Calculated results with some random noise added

A single Sc atom replacing Si in the first coordination shell of Al on the Si sublattice in 4H-SiC (space group P63mc) was studied in approximate HSE06, where its binding energy (positive if they attract) (Al_Si(0) + Sc_Si(0) → Al_Si–Sc_Si(0)) equals 0.84 eV. A single C atom replacing Si adjacent to N occupying one Si site in diamond cubic Si (space group Fd-3m) was studied in approximate HSE06, where its binding energy with the Fermi level at the valence band's top equals 0.04 eV. Interstitial H as a nearest neighbour of the O interstitial in monoclinic ZrO2 was studied in approximate HSE06, where its binding energy, neutral complex from neutral partners equals 2.36 eV. The nearest-neighbour pair of Zn on the Al sublattice and F on the O sublattice in alpha-Al2O3 (space group R-3c) was studied in approximate HSE06, where its binding energy (positive if they attract) (between neutral defects) equals 7.59 eV.